| formula | symmetry | functional | F_vib(200 K) [meV per atom] |
|---|---|---|---|
| Zr2TiC3 | P-3m1 | ML-r2SCAN | 65.9 |
| MgCd2P2 | No. 164 | ML-r2SCAN | 2.3 |
| Ba2SrOs3O12 | No. 166 | ML-r2SCAN | 45.6 |
| MnSnTe4 | No. 10 | ML-r²SCAN+rVV10 | -17.6 |
| YCdSiAg3Te2S4 | No. 2 | ML-r2SCAN | -3.3 |
| Ba2Zr2SnI4Br8 | No. 119 | ML-r²SCAN+rVV10 | -27.0 |
| La3(BSe3)S3 | P-1 | ML-r2SCAN | 11.9 |
| Ca2PBr2 | No. 14 | ML-r2SCAN | 2.0 |
| La2MnFeP2O10 | No. 2 | ML-r²SCAN+U | 65.1 |
| ordered Zn0.75Cd0.25Se | No. 31 | ML-r²SCAN+rVV10 | -1.8 |
| MgAg6Al | No. 123 | ML-r2SCAN | -8.4 |
| TiPtSi | No. 62 | ML-r2SCAN | 26.3 |
| ZrTcP | No. 62 | ML-r2SCAN | 29.1 |
| Zr2Ta3S15 | No. 163 | ML-r²SCAN+rVV10 | 27.1 |
| KZnHgSbTeSe3 | No. 5 | ML-r²SCAN+rVV10 | -20.1 |
| LiBe(CO3)(OH) | No. 31 | ML-r2SCAN | 135.2 |